Values estimated by a neural network for real and hypothetical materials (not calculations)

compound  functional  remark  result
β-(In0.125Ga0.875)2O3/β-AlGaO3 heterojunction, pseudomorphic on β-In0.25Ga1.75O3(010)  an ML model of a dielectric-dependent hybrid + spin-orbit coupling  this method failed a lab check  conduction band offset of β-AlGaO3 with respect to β-In0.25Ga1.75O3 1.2 eV
bilayer LuCl3  ML-r2SCAN+rVV10  this method failed a lab check  separation work 0.17 J/m2